Estimates for ideal, clean interfaces

With ML-predicted r2SCAN+rVV10, we obtain for Fm-3m Rh(111) on Pnma Nb2C(100) an ideal work of separation (W_sep) of 4.4 J m⁻².
With ML-predicted r2SCAN+rVV10, we obtain for rhombohedral Ti8C5(0001) on trigonal ZrS2(0001) (remark: this method failed a lab check: work of separation) an ideal work of separation (W_sep) of 2.8 J m⁻².
Calculations on orthorhombic ZrSi(111) on cubic TiRu(110) with ML-predicted r2SCAN+rVV10 yield an ideal work of separation (W_sep) of 3.7 J m⁻².
Calculations on cubic ZnSe(110) on rhombohedral CdCl2(0001) with ML-predicted r2SCAN+rVV10 yield an ideal work of separation (W_sep) of 0.1 J m⁻².
With ML-predicted r2SCAN+rVV10, we obtain for α-CdP2(100) on tetragonal ZnF2(100) an ideal work of separation (W_sep) of 0.5 J m⁻².
With ML-predicted r2SCAN+rVV10, we obtain for cubic MgAl2O4(110) on spinel Co3O4(110) an ideal work of separation (W_sep) of 3.2 J m⁻².
Calculations on rhombohedral Ga2O3(0001) on cubic GaSb(111)B with ML-predicted r2SCAN+rVV10 yield an ideal work of separation (W_sep) of 1.2 J m⁻².
With ML-predicted r2SCAN+rVV10, we obtain for hexagonal LaBr3(10-10) on tetragonal La2O2Te(103) an ideal work of separation (W_sep) of 0.4 J m⁻².
Calculations on LiGaO2(010) (β-NaFeO2 type) covered by Cu(001) with ML-predicted r2SCAN+rVV10 (remark: this method failed a lab check: a work of adhesion's change between two substrates) yield a separation work of 1.3 J m⁻².
Calculations on I41/amd Sn(100) on P63/mmc Zr3Al3C5(0001) with ML-predicted r2SCAN+rVV10 yield an ideal work of separation (W_sep) of 2 J m⁻².
Calculations on P41212 Ti5Si4(001) on Pm-3m Pd3Sn(111) with ML-predicted r2SCAN+rVV10 yield an ideal work of separation (W_sep) of 3.2 J m⁻².
With ML-predicted r2SCAN+rVV10, we obtain for rock-salt KI(100) on orthorhombic GeSe(001) an ideal work of separation (W_sep) of 0.2 J m⁻².